Estimated by a model fitted to DFT

When Ca-site Hf neighboring Ca-site Ti in fluorite CaF2 is calculated with ML-HSE06, the binding energy (positive if they attract) (Hf_Ca(+2) + Ti_Ca(0) → Hf_Ca–Ti_Ca(+2)) is 0.49 eV. When Si-site Be neighboring a Si-site vacancy in β-Si3N4 is calculated with ML-HSE06, the binding energy (positive if they attract) (Be_Si(-2) + v_Si(-3) → Be_Si–v_Si(-5)) is -1.94 eV. We ran surrogate HSE06 on substitutional Be neighboring substitutional P in Ge and found that its binding energy (positive if they attract) (Be_Ge(-2) + P_Ge(+1) → Be_Ge–P_Ge(-1)) is 0.74 eV. When B-site Ge neighboring B-site Y in cubic BAs is calculated with estimated HSE06, the binding energy (positive if they attract) (Fermi level at the conduction band's bottom) is -0.13 eV. We ran surrogate HSE06 on Si-site C neighboring interstitial N in zircon-type ZrSiO4 and found that its binding energy (positive if they attract) (C_Si(0) + N_i(+2) → C_Si–N_i(+2)) is 2.11 eV. We ran ML-HSE06 on Ge-site B neighboring Si-site Ni in zincblende Si0.5Ge0.5 (space group #216) (ordered alloy) and found that its binding energy (positive if they attract) (B_Ge(-1) + Ni_Si(+1) → B_Ge–Ni_Si(0)) is 0.36 eV. We ran estimated HSE06 on O-site Te neighboring interstitial Cu in α-Al2O3 and found that its binding energy (positive if they attract) (Te_O(0) + Cu_i(-1) → Te_O–Cu_i(-1)) is 1.03 eV. When interstitial C next to interstitial O in ZnTe (space group F-43m) is calculated with ML-estimated HSE06, the binding energy (positive if they attract) (C_i(+2) + O_i(0) → C_i–O_i(+2)) is 0.77 eV.